Properties predicted by machine learning for materials that may not exist:

Formula & Space group & Theory & Result \\
\hline
Zn2InGa4 & P-3m1 & ML-r2SCAN & plasma frequency 8.11 eV \\
Nb4B2Mo9W16 & P63/mmc & ML-r2SCAN & plasma frequency 3.60 eV \\
CaRh$_3$Ge & No. 221 & ML-r2SCAN & plasma energy in r2SCAN 3.90 eV \\
ZrAuRh$_2$ & No. 11 & ML-r2SCAN & plasma frequency 3.62 eV \\
Y$_4$Se$_3$ & No. 65 & ML-r2SCAN & plasma frequency 2.93 eV \\
V$_{12}$RuIn$_3$ & No. 47 & ML-r2SCAN & plasma frequency 1.75 eV \\
Y2AlGe2 & P4/mbm & ML-r2SCAN & plasma frequency 3.38 eV \\
La$_4$PSe$_3$ & No. 166 & ML-r2SCAN+rVV10 & plasma frequency 4.16 eV \\
TlGe$_4$Te$_5$ & No. 139 & ML-r2SCAN+rVV10 & plasma frequency 3.23 eV \\
Ca2Bi3AgSn4 & P-4m2 & ML-r2SCAN & plasma frequency 4.18 eV \\
Zr$_6$Ag$_3$N$_2$ & No. 166 & ML-r2SCAN & plasma frequency 2.54 eV \\
NbMoGa$_8$ & No. 221 & ML-r2SCAN, from the Fermi surface & mean plasma frequency 3.61 eV \\